In place of calculations or measurements, all entries below give a machine-learned model's estimate of what the named method would yield. Some random noise has been added.

The value we adopt for the estimated hybrid DFT (HSE06) E$_{bind}$ (> 0 is attractive) for neutral pair from neutral constituents of the (V$_\text{Te}$–Ni$_\text{Cd}$) defect complex in cubic cadmium telluride is about 0.9 eV.
For reference, the estimated DFT (r2SCAN) dopant segregation energy for a single Li interstitial at the junction of Pt2Ge and Si(001) (remark: an idealized interface) is about -1.6 eV.
Checked the estimated DFT (r2SCAN) work of adhesion (energy per area to part the interface into relaxed surfaces, leaving the impurity where the energy is lower) for the In(101)-on-TiSi-terminated Ti5Si3(10-11) interface carrying 8.2 Mg atoms per square nanometre (remark: not checked against measurements) and got 1.40 J/m².
Result for the complex formed when an interstitial Zr atom joins a vacancy decorated with two C on adjacent substitutional sites in diamond cubic Si (Fd-3m) (remark: all defects neutral), estimated hybrid DFT (HSE06) level, binding energy of the added interstitial: about 4.8 eV.
The estimated DFT (r2SCAN) result for the minimum segregation energy (interface minus semiconductor interior, at the most favourable site) of one N atom in an interstitial position at the a-Y2O3/Si(001) interface (remark: an idealized interface; a learned potential made the glass) is about -2.2 eV.
Entry for a single Ge atom replacing Si at the interface of CuAl2 on Si(001) (remark: an idealized interface): estimated DFT (r2SCAN) segregation energy = 0.0 eV.
Estimated hybrid DFT (HSE06) puts the binding energy (positive if they attract) (between neutral defects) for a Ni-for-La substitution next to a Ta interstitial defect (Ni_La–Taᵢ) in hexagonal La₂O₃ at about 4.89 eV.
The Eb (isolated defects minus complex) for neutral pair from neutral constituents obtained with estimated hybrid DFT (HSE06) for platinum substituting for silicon neighboring the platinum interstitial in zinc-blende SiGe (F-43m, an ordered alloy) is 1.31 eV.
The short answer is that the estimated hybrid DFT (HSE06) binding energy (positive if they attract) (between neutral defects) for Te on O's site next to interstitial N in wurtzite BeO (P63mc) is about 1.6 eV.
Turning to Co(0001)/CeO2(111) with Cl at a dose of 7.9e14 cm^-2 between film and substrate (remark: not checked against measurements), the estimated DFT (r2SCAN) relaxed work of adhesion amounts to about 0.3 J/m².
At the estimated hybrid DFT (HSE06) level, the binding energy (positive if they attract) (between neutral defects) for a hafnium–tellurium defect pair ($\mathrm{Hf_{i}}$–$\mathrm{Te_{N}}$) in gallium nitride is -0.7 eV.
Note that the estimated DFT (r2SCAN) dopant segregation energy (best interface site relative to the semiconductor interior, negative if the interface is preferred) for the H_i defect sitting between the Ta5Si3 film and the SiGe(001) surface (remark: an idealized interface) is -1.17 eV.
[estimated hybrid DFT (HSE06)] The binding energy E<sub>b</sub> for neutral defects (positive means attraction) for the B-N pair (B<sub>Be</sub>–N<sub>i</sub>) in bromellite (BeO) is 5.6 eV.
Here the binding energy (positive if they attract) (between neutral defects) for a substitutional Ag atom next to a substitutional Sn atom (Ag_Si–Sn_Si) in diamond cubic elemental silicon is given by estimated hybrid DFT (HSE06) as 0.3 eV.
The best-site segregation energy for Ga substituting for Ge at the boundary between Ge(110) and a film of Ti3Au (remark: an idealized interface), according to estimated DFT (r2SCAN), is about -0.5 eV.
Applied to NiB on Si(110) with Te substituting for Si at the interface (remark: an idealized interface), estimated DFT (r2SCAN) gives the energy of segregation (dopant at the optimal interface site minus dopant in the semiconductor) as -1.73 eV.
With estimated hybrid DFT (HSE06), the trap binding energy (last interstitial only, all species neutral, positive if trapped) for the defect in Si made by adding an extra H atom between lattice sites to a vacancy whose nearest neighbours include four Zn is about 2.0 eV.
With estimated hybrid DFT (HSE06), the binding energy (isolated defects minus complex) for neutral pair from neutral constituents for a nickel substitutional on aluminum next to a tantalum interstitial defect in 2H-AlN is about 5.33 eV.
